compound; space group; case; functional; remark; result
interface of In0.375Ga0.625As0.4375Sb0.5625 with ZnxMg1−xSe (x = 0.125), pseudomorphic on InP(001); -; -; ML-HSE06 + spin-orbit coupling; this method failed a lab check; electron barrier from the first layer into the second 0.6 eV
Sr3La; P6_3/mmc; -; ML-r2SCAN; -; mean linear thermal expansion at 300 K 17 ppm/K
a-SnMgZnInOx (Sn:Mg:Zn:In = 44:23:18:15); -; -; ML-r2SCAN+rVV10; a learned potential made the glass; Young's modulus 121 GPa
RbKPdTeO5; Pmmn; neutral O vacancy, O-rich; ML-r2SCAN; -; formation energy 2.2 eV
ScIn3 on AlAs(110); -; -; ML-r2SCAN; -; interface energy 0.5 J/m²
a-Si-La-O-N (cation ratio Si:La = 98:2, N/(N+O) = 0.37); -; -; ML-HSE06; a learned potential made the glass; predicted gap with tail states 4.5 eV
Mn2Sb6O11; P-3m1; temperature: 300; ML-r2SCAN; -; mean lattice thermal conductivity with one isotope of each element at 300 K by the Boltzmann equation in r2SCAN 1.6 W/(m K)
C16H18ClN3O; P-1; -; ML-HSE06; -; electronic permittivity 2.9
I4/mmm Ca2ZnN2(001) on top of Fm-3m LaP(100); -; -; ML-r2SCAN+rVV10 with HSE06 band edges; -; valence offset (film less substrate) -0.3 eV
Td-WTe2–ML WSi2N4 interface; -; -; ML-r2SCAN+rVV10; -; unrelaxed work of separation 0.3 J/m²
Ag4ZnGa; Pnma; -; ML-r2SCAN; -; formation energy 0.0 eV/atom
graphite–ML BiOI interface; -; -; ML-r2SCAN+rVV10; -; unrelaxed work of separation 0.3 J/m²
Li2GaTe5As3; C2; C on As's site; ML-HSE06; further charges may be stable; transition level above valence band (0/-1) 0.2 eV
YbKO2; R-3m; -; ML-r2SCAN; -; hole mass 3.2 m_e
Cd(NO3)2·4H2O; Fdd2; -; ML-r2SCAN+U+rVV10; -; bulk modulus 30 GPa
PtSnSe; Pca2_1; I-for-Se substitution; ML-HSE06; further charges may be stable; transition level above valence band (+1/0) 0.6 eV
In3Fe2Ge6Mo3Ru; Pmn2_1; (010) face; ML-PBEsol; -; surface energy 1.3 J/m2
Fm-3m LiCl(100) with a Pbcn Mo2C(101) overlayer; -; -; ML-r2SCAN+rVV10 with HSE06 band edges; this method failed a lab check; electron barrier 3.2 eV
schaurteite (Ca3Ge(SO4)2(OH)6·3H2O); -; -; ML-r2SCAN; -; hole mass 8 m_e
AlGa2BiF12; Fm-3m; -; ML-HSE06; -; predicted band gap 7.0 eV
NaCrF4; Pbcm; -; ML-r2SCAN+U and HSE06; -; electronic permittivity 2.2
NiB on F-terminated diamond(110); -; -; ML-r2SCAN; -; interface energy -2.9 J/m²
Fm-3m LaMg3(110) on R-3c AlF3(10-14); -; -; ML-r2SCAN+rVV10; this method failed a lab check; work of separation 1.2 J/m²
HoP6; P4/nbm; -; ML-r2SCAN; -; plasma frequency 2.6 eV
Y2ZrS5; Pnma; (001) face, from the bulk band edges; ML-HSE06; -; ionization energy 6.7 eV
LaMoO3; R-3; La vacancy (v_La) diffusion, ion charge: 2, path: the easiest; ML-r2SCAN on a learned potential's paths; -; migration barrier 1.8 eV
Mn3Al2Zn3Sn8Rh2; P-3; -; ML-r2SCAN; -; predicted band gap 0.0 eV
Cs3K8InW3S16; P-1; -; ML-DD-RSH-CAM with spin-orbit coupling; -; predicted band gap 3.8 eV
Cu2ZnAl; P3m1; (11-20) face; ML-r2SCAN; -; surface energy 1.3 J/m2
C15H11NO4; P-1; -; ML-r2SCAN0; without LO-TO splitting; highest zone-center phonon frequency 3270 cm-1
a-SiAlBSrOx (Si:Al:B:Sr = 40:36:13:11); -; -; ML-r2SCAN with HSE06's shift; "a learned potential made the glass; this method failed a lab check"; predicted Tauc gap 6.6 eV
Na6Ca3Zr26N39; P3; -; ML-r2SCAN; -; predicted band gap 0.0 eV